1. HfZn2/AlN(10-10): ML-r2SCAN with HSE06 band edges (remark: this method failed a lab check) electron injection barrier 2.54 eV
2. amorphous Sn0.46Zn0.3Al0.16Ti0.08O1.62: ML-DFT (r2SCAN) (remark: a learned potential made the glass) ε(0) 14.3
3. Ti2Fe9Rh (space group P4/mmm), neutral Ti vacancy, Ti-rich: ML-DFT (r2SCAN) energy of formation 2.81 eV
4. amorphous Sr42Sb20Zn18Se20: ML-r2SCAN+rVV10 (remark: a learned potential made the glass) dens. 4.78 g/cm^3
5. SnP8 (space group P-1), point defect Si_{P}, growth conditions most conducive to defect formation: ML-r2SCAN with HSE06 band edges (remark: further charges may be stable) formation energy with the Fermi level at midgap 0.76 eV
6. Y8MnSc23O48 (space group P1): ML-DFT (r2SCAN) mh* 31.9 m₀
7. Zn/diamond(001): ML-DFT (r2SCAN) interfacial energy 3.98 J/m2
8. amorphous Si62Li23Al15 oxide: ML-r2SCAN+rVV10 (remark: a learned potential made the glass) Young's modulus 71 GPa